According to ML-r2SCAN meta-GGA, Sn0.46In0.4Mg0.14O1.66 glass (remark: a learned potential made the glass) has a static dielectric constant ε0 of 14.9.
At the ML-r2SCAN+rVV10 with HSE06 band edges level, Fm-3m Mg2Ge(110) on Pnma LaScO3(100) shows a band offset VBM(Mg2Ge) − VBM(LaScO3) of 4.14 eV.
According to ML-r2SCAN with HSE06 band edges, neon at an interstitial site in ordered HgGeAs0.5P1.5 (space group C2) (in the growth that favours it most) (remark: further charges may be stable) has a defect formation energy at mid-gap of 1.51 eV.
According to ML-HSE06 on a learned potential's paths, oxygen vacancy migration in Al3FeBrN3O16 (space group Pba2) (ion charge: -2, path: the easiest) has a diffusion barrier of 1.07 eV.